# A fitted model's guesses for possibly hypothetical materials (not calculations)

Calculations on Ra2AuSe2 (P1) with ML-r²SCAN+rVV10 yield an electron band mass of 0.55 m_e.

With ML-r2SCAN meta-GGA, we obtain for RbOF (C2, #5) an electron band mass of 10.1 m_e.

Calculations on CsSbP₂S₆ (P2₁/c, #14) with ML-r2SCAN meta-GGA yield an electron band mass of 1.97 m_e.

Calculations on LaAsO₄ (P2₁/c, #14) with ML-r2SCAN meta-GGA yield an electron band mass of 0.59 m_e.

With ML-r2SCAN meta-GGA, we obtain for Rb3ZrMo3PtO14 (P-1) an electron band mass of 6.8 m_e.

Calculations on SrPb₂S₃ (Immm, #71) with ML-r²SCAN+rVV10 yield an electron band mass of 0.28 m_e.

With ML-r2SCAN meta-GGA, we obtain for Zn10W3Se2O25 (P3) an electron band mass of 0.59 m_e.

With ML-r²SCAN+rVV10, we obtain for NbSePoBr₂ (P1̄, #2) an electron band mass of 1.08 m_e.

With ML-r²SCAN+rVV10, we obtain for C₁₅H₁₂N₆OPbS₂ (P1̄, #2) an electron band mass of 4.6 m_e.

Calculations on PdSiTe₃ (C2/m, #12) with ML-r²SCAN+rVV10 yield an electron band mass of 0.36 m_e.

With ML-r2SCAN meta-GGA, we obtain for PtOS (P3₂, #145) an electron band mass of 1.22 m_e.

With ML-r²SCAN+rVV10, we obtain for C₁₅H₁₈O₂ (P1̄, #2) an electron band mass of 7.3 m_e.